# Properties predicted by machine learning for known or invented materials

Compound; Symmetry; Case; Theory; Remark; Transition level above valence band (+1/0) [eV]
CuMg2AlSe4; I-42m; substitutional chromium impurity at the magnesium site; ML-DD-RSH-CAM; further charges may be stable; 0.99
HgAl2S4; R-3m; sulfur on the aluminum site; ML-DFT-HSE06; further charges may be stable; 0.51
lithium niobate-type magnesium metagermanate; -; interstitial hydrogen; ML-DFT-HSE06; further charges may be stable; 4.61
Mg3TeS6; R-3; interstitial magnesium; ML-DD-RSH-CAM; further charges may be stable; 1.98